ML estimates for known or invented materials (not calculations)

When V_Ga in LiGaP2Se6 (space group P-1) (in the growth environment that most promotes this defect) is calculated with ML-r2SCAN+rVV10 with HSE06 band edges (remark: further charges may be stable), the defect formation energy with E$_F$ halfway between the VBM and CBM is 0.95 eV.
When Ba0.5Sr0.5TiO3/BiScO3 on BaHf0.75Ti0.25O3(001) is calculated with an ML model of a dielectric-dependent hybrid with spin–orbit coupling (remark: this method failed a lab check), the CBM of the second layer relative to the first layer is 0.71 eV.
When the CdTe–CdSe heterointerface grown on Cd$_{0.5}$Mg$_{0.5}$Te(110) is calculated with ML-HSE06 with spin–orbit coupling (remark: this method failed a lab check), the CBM of the second layer relative to the first layer is -0.88 eV.
When trigonal HfU$_2$SeO$_7$ (space group P321) is calculated with ML-r2SCAN+rVV10, the lattice contribution to the thermal conductivity at 300 K (directional average, single isotope per element, r2SCAN + BTE) is 3.04 W/(m K).
When the Ga$_{0.75}$Al$_{0.25}$As–GaSb$_{0.4375}$As$_{0.5625}$ heterointerface grown on Al$_{0.3125}$Ga$_{0.6875}$As(001) is calculated with ML-HSE06 with spin–orbit coupling (remark: this method failed a lab check), the CBM of the second layer relative to the first layer is -0.02 eV.
We ran ML-r2SCAN+rVV10 on K2Ag3AsPtCl12 (space group R-3) and found that its hole effective mass is 3.5 m_0.
When As–Sb–Se–S glass (24 at.% As, 10 at.% Sb, 26 at.% Se and 40 at.% S) is calculated with an ML model of a learned potential, the ρ is 3.70 g cm⁻³.
We ran ML-DFT (r2SCAN) on an amorphous SiO$_2$–HfO$_2$ dielectric stack incorporating a layer of P–Sc–O with cation fractions of 75% P and 25% Sc (remark: a learned potential made the glass; this method failed a lab check; the HfO2 is largely crystalline) and found that its threshold voltage shift is -0.395 V.
We ran ML-r2SCAN+rVV10 with HSE06 band edges on ilmenite-type CaSnO$_3$(10-14) covered by tetragonal Pd$_4$Se(100) (remark: this method failed a lab check) and found that its Φ$_{Bn}$ is 1.55 eV.
We ran ML-DFT (r2SCAN) on Y3Pd4P4 (space group C2/m) and found that its elastic shear modulus is 57 GPa.
When the (013) surface of HfZr2Rh2PdAl3 (space group Amm2) is calculated with ML-DFT (r2SCAN), the surface energy σ is 1.93 J/m^2.
We ran ML-r2SCAN+rVV10 on a (20-1)-oriented monoclinic Cs$_2$Cd$_3$S$_6$ surface (space group C2/c) and found that its surface energy σ is 0.33 J/m^2.
We ran ML-DFT (r2SCAN) on tetragonal LaNb$_2$InO$_8$ (space group P-42c) (at 300 K) and found that its lattice contribution to thermal conductivity in the isotopically pure limit is 2.28 W/(m K).
When rhombohedral Ba$_4$N$_2$BrCl (space group R-3m) is calculated with ML-hybrid DFT (HSE06), the predicted band gap is 1.89 eV.
We ran ML-r2SCAN+rVV10 on P63/mmc Zn(10-10) on F-43m InSb(110) (remark: this method failed a lab check) and found that its work of separation is 0.74 J/m^2.
We ran ML-DFT (r2SCAN) on a single ruthenium impurity atom in cubic Mo (space group Pm-3n) and found that its solution energy E$_{sol}$ (elemental solute reference) is 0.01 eV.